# ML estimates

[ML-HSE06 with spin–orbit coupling] AlAs0.4375P0.5625/In0.8125Al0.1875As0.5P0.5 on InP(110) (remark: this method failed a lab check): hole barrier from AlAs0.4375P0.5625 into In0.8125Al0.1875As0.5P0.5 = -0.23 eV
[ML-HSE06 with spin–orbit coupling] Zn0.5Cd0.5S/Hg0.5625Cd0.4375S heterostructure, pseudomorphic on Ge(110) (remark: this method failed a lab check): hole barrier from Zn0.5Cd0.5S into Hg0.5625Cd0.4375S = -0.56 eV
[ML-HSE06 with spin–orbit coupling] Ge0.90625Sn0.09375/Ge0.9375Sn0.0625 heterostructure, pseudomorphic on Si0.46875Ge0.53125(001) (remark: this method failed a lab check): hole barrier from Ge0.90625Sn0.09375 into Ge0.9375Sn0.0625 = 0.06 eV
[ML-HSE06 with spin–orbit coupling] In0.0625Al0.9375Sb/In0.3125Al0.6875As0.125Sb0.875 heterostructure, pseudomorphic on GaSb(110) (remark: this method failed a lab check): hole barrier from In0.0625Al0.9375Sb into In0.3125Al0.6875As0.125Sb0.875 = -0.09 eV